Rough figures, taken from calculations and perturbed at random.

Within approximate HSE06, the valence-band edge of Ge above that of Si₀.₂₅Ge₀.₇₅ for the interface of Ge on Si0.25Ge0.75(001) (remark: the alloy is an ordered stand-in) comes to about 0.22 eV.
Density functional theory with approximate r2SCAN puts the valence-band edge of Al₀.₅Ga₀.₅As above that of GaAs for the interface of Al₀.₅Ga₀.₅As grown on (001) GaAs at -0.36 eV.
According to approximate r2SCAN, the valence-band edge of Si₀.₅Ge₀.₅ above that of Si for the interface of Si0.5Ge0.5 on Si(111) (remark: the alloy is an ordered stand-in) equals 0.5 eV.
The approximate r2SCAN data give the valence-band edge of GaP above that of Si for the GaP/Si(001) heterointerface as about -0.91 eV.
Note that the approximate HSE06 valence-band edge of InAs above that of GaSb for the interface of InAs grown on (001) GaSb is about -0.51 eV.
With the approximate HSE06 functional, the valence-band edge of Si₀.₇₅Ge₀.₂₅ above that of Si for the Si₀.₇₅Ge₀.₂₅/Si(110) heterointerface (remark: the alloy is an ordered stand-in) works out to about 0.2 eV.
For the valence-band edge of Al₀.₂₅Ga₀.₇₅As above that of GaAs for the interface of Al₀.₂₅Ga₀.₇₅As grown on (001) GaAs, the approximate r2SCAN value is about -0.30 eV.
Within the approximate HSE06 approximation, the valence-band edge of Si₀.₅Ge₀.₅ above that of Si for the interface of Si0.5Ge0.5 on Si(110) (remark: the alloy is an ordered stand-in) takes the value about 0.4 eV.
Approximate HSE06 predicts the valence-band edge of GaAs above that of Ge for the interface of GaAs on Ge(001) to be about -0.82 eV.
Within approximate HSE06, the valence-band edge of In₀.₅Al₀.₅As above that of InP for the interface of In₀.₅Al₀.₅As grown on (001) InP comes to 0.0 eV.
The valence-band edge of Ge above that of Si obtained with approximate r2SCAN for the interface of Ge on Si(110) is 0.85 eV.
